Within ML-r²SCAN, alumina covered by crystalline Ta3NbC4, with 2 interfacial O atoms per nm² (remark: a learned potential made the glass) is found to have an unrelaxed work of adhesion of 2.93 J/m².
Within ML-r²SCAN, IrRh on amorphous ZrO2 with 7 O/nm² between them (remark: a learned potential made the glass) is found to have an unrelaxed work of adhesion of 1.94 J/m².
Within ML-r²SCAN, alumina covered by largely disordered Al3Mg (remark: a learned potential made the glass) is found to have an unrelaxed work of adhesion of 1.89 J/m².
Within ML-r²SCAN, zirconia covered by Mo3Be (remark: a learned potential made the glass) is found to have an unrelaxed work of adhesion of 2.97 J/m².
Within ML-r²SCAN, hafnium oxide covered by crystalline MoPtC2 (remark: a learned potential made the glass) is found to have an unrelaxed work of adhesion of 1.64 J/m².
Cr3Zr on amorphous Al2O3 was studied in ML-r²SCAN (remark: a learned potential made the glass), where its unrelaxed work of adhesion equals 2.98 J/m².
alumina covered by crystalline HfZrC2, with 7 interfacial O atoms per nm² was studied in ML-r²SCAN (remark: a learned potential made the glass), where its unrelaxed work of adhesion equals 1.68 J/m².
Within ML-r²SCAN, hafnium oxide covered by Co3Ga (remark: a learned potential made the glass) is found to have an unrelaxed work of adhesion of 1.30 J/m².
Within ML-r²SCAN, hafnium oxide covered by crystalline ScHfN2 (remark: a learned potential made the glass) is found to have an unrelaxed work of adhesion of 2.38 J/m².
Within ML-r²SCAN, zirconia covered by Ba3Ca (remark: a learned potential made the glass) is found to have an unrelaxed work of adhesion of 3.04 J/m².
Within ML-r²SCAN, largely disordered TlLa on amorphous ZrO2 with 2 O/nm² between them (remark: a learned potential made the glass) is found to have an unrelaxed work of adhesion of 3.81 J/m².
Within ML-r²SCAN, zirconia covered by crystalline Ti3Mo, with 4.5 interfacial O atoms per nm² (remark: a learned potential made the glass) is found to have an unrelaxed work of adhesion of 3.94 J/m².